1. Co7Rh2O13 (R3m): ML-r2SCAN+U electron effective mass m* 2.1 m₀
2. NbI2Cl2 (Immm): ML-r2SCAN+rVV10 electron effective mass m* 2.3 m₀